At the ML-DFT-r2SCAN level, ThZrNi2AlBi (Fdd2) shows a bulk elastic modulus of 112 GPa.

At the ML-DFT-r2SCAN level, Er3TmSc4S12 (Cm) shows a m_e* of 1.03 m_e.

At the ML-r2SCAN+rVV10 level, the (10-1) Ta2ZrSe7 surface (C2/m) shows a work function φ of 5.40 eV.

At the ML-DFT-HSE06 level, Ba10V6O25 (Cmmm) shows a predicted band gap E_g of 3.90 eV.

According to ML-r2SCAN+rVV10, monolayer Sb2Te3 contacted by Zn(10-10) has an unrelaxed separation energy per unit area of 0.45 J/m2.

According to ML-r2SCAN with HSE06 band edges, an Au3In contact on Ge(001) (remark: this method failed a lab check) has a φ_Bn of 0.68 eV.

According to ML-r2SCAN+rVV10, Ge2Cr6O6Zn (Fddd) has a formation energy of -1.43 eV/atom.

According to ML-r2SCAN+rVV10, a trigonal Ta2C(0001)/cubic SrTiO3(100) stack, fit 3 (remark: this method failed a lab check) has a work of interfacial separation of 2.83 J/m2.

At the ML-r2SCAN+rVV10 level, melt-quenched amorphous arsenic-selenium-sulfur (32 at.% As, 16 at.% Se and 52 at.% S) (remark: a learned potential made the glass) shows a mass density ρ_m of 3.25 g/cm3.

At the ML-r2SCAN with HSE06's shift level, melt-quenched amorphous Mg-Ti-Sc-Zr-O (cation ratio Mg:Ti:Sc:Zr = 60:26:9:5) (remark: a learned potential made the glass; this method failed a lab check) shows a predicted Tauc optical gap of 4.55 eV.

At the ML-DFT-HSE06 level, RbNbOBr2Cl2 (C2) shows a predicted band gap E_g of 3.06 eV.

At the ML-r2SCAN+rVV10 with HSE06 band edges level, C2/m NbAs2(001) on Ima2 Ca2Ga2O5(010) (remark: this method failed a lab check) shows a φ_Bn of 0.64 eV.